Estimates, from a fitted model

Columns: ML-estimated band gap [eV]; ML-estimated shear modulus [gigapascals]; ML-estimated bulk modulus [GPa]
K<sub>0.06</sub>Rb<sub>0.94</sub>I | 5.79, 5.1, 11
Rb<sub>3</sub>Na<sub>3</sub>Lu<sub>2</sub>SiS<sub>8</sub> | 3.31, 14.3, 29
Ge<sub>0.09</sub>Te<sub>0.2</sub>Pb<sub>0.8</sub>S<sub>0.91</sub> | 1.19, 14.5, 27
NiZrN<sub>2</sub> | 1.18, 118, 200
RbLiS0.3Se0.7 | 3.29, 15.1, 25
YNa<sub>0.98</sub>K<sub>0.02</sub>OS | 4.60, 42.2, 67
KMgVO<sub>4</sub> | 3.56, 26.7, 51
Ba<sub>5</sub>PTa<sub>3</sub>O<sub>15</sub> | 4.21, 54, 100
DyS4Sb | 1.85, 22.2, 48
Rb<sub>2</sub>NaNbH<sub>6</sub> | 3.43, 14.4, 22
TiFeAg2Se4 | 0.97, 13.7, 46
Cs<sub>2</sub>CuBr<sub>2</sub>Cl<sub>2</sub> | 1.91, 5.7, 15
Tl<sub>5.97</sub>Cs<sub>0.03</sub>SI<sub>4</sub> | 1.99, 6.3, 15
Al0.13In0.87N | 1.40, 63, 140
K<sub>2</sub>Sn<sub>0.41</sub>Si<sub>0.59</sub>Se<sub>3</sub> | 2.24, 8.1, 16
Zr<sub>0.41</sub>Hf<sub>0.59</sub>Se<sub>2</sub> | 1.05, 23.2, 35
Gd<sub>4</sub>Se<sub>3</sub>O<sub>4</sub> | 1.81, 37.4, 90
Er4S3C2O7 | 3.43, 44.3, 100
Na<sub>2</sub>Be<sub>5</sub>Sb<sub>4</sub> [Cmcm] | 0.81, 21.2, 41
LuSc<sub>3</sub>N<sub>4</sub>O<sub>12</sub> | 3.83, 26.1, 67
Sr<sub>0.2</sub>Ba<sub>1.8</sub>YNbO<sub>6</sub> | 3.83, 80, 140
NdAgTeO [P4/nmm] | 2.13, 30.4, 71
Nd0.97Pr0.03CuTeO | 2.25, 31.9, 76
K1.98Rb0.02PdCl6 | 1.94, 7.8, 16